{"formula": "Mo2B on AlN(000-1)", "xc": "ML-r²SCAN with HSE06 band edges", "remark": "this method failed a lab check", "electron barrier [eV]": 2.32}
{"formula": "two-layer NbNiTe5 slab", "xc": "ML-r²SCAN+rVV10", "remark": "this method failed a lab check", "work of separation [J/m²]": 0.351}
{"formula": "(0001)-oriented In8Ti8N3O surface", "sg": "P-3m1", "xc": "ML-RPBE", "adsorption energy of CO by RPBE [eV]": 0.01}
{"formula": "MoIn4UO12", "sg": "P2/c", "xc": "ML-r²SCAN", "mean electron effective mass [electron masses]": 13.1}
{"formula": "(110)-oriented BiTh surface", "sg": "Pm-3m", "xc": "ML-RPBE", "adsorption energy of OH by RPBE [eV]": -1.91}
{"formula": "AlSb–In0.125Al0.125Ga0.75Sb heterointerface, (001) orientation, at the in-plane lattice constant of GaSb", "xc": "ML-HSE06 + spin-orbit coupling", "remark": "this method failed a lab check", "hole barrier from the first layer into the second [eV]": -0.43}
{"formula": "amorphous SiO2–Na2O–TiO2 (83.9 mol% SiO2, 7.5 mol% Na2O, 8.6 mol% TiO2)", "xc": "ML-r²SCAN+rVV10", "remark": "a learned potential made the glass", "formation energy [eV/atom]": -2.94}
{"formula": "CdMg2Te3", "sg": "Cc", "case": "Te-on-Cd antisite defect (Te_Cd)", "xc": "ML-r²SCAN+rVV10 with HSE06 band edges", "remark": "further charges may be stable", "transition level above valence band (+1/0) [eV]": 0.75}
{"formula": "amorphous C41H35Si24 (mass density 1.573 g cm⁻³)", "xc": "ML-r²SCAN+rVV10", "remark": "a learned potential made the glass", "formation energy [eV/atom]": 0.11}
{"formula": "(11-20)-oriented RuLi4H6 surface", "sg": "R-3c", "xc": "ML-r²SCAN+rVV10", "ionization potential [eV]": 4.22}
{"formula": "CoLi2GeO4", "sg": "Pc", "case": "Co self-interstitial (Co_i)", "xc": "ML-r²SCAN with HSE06 band edges", "remark": "further charges may be stable", "transition level above valence band (+1/0) [eV]": 3.14}
{"formula": "Be (10-11) [P63/mmc] covered by Nb3S4 (10-10) [P63/m], coincidence cell 4", "xc": "ML-r²SCAN+rVV10", "remark": "this method failed a lab check", "work of separation [J/m²]": 1.47}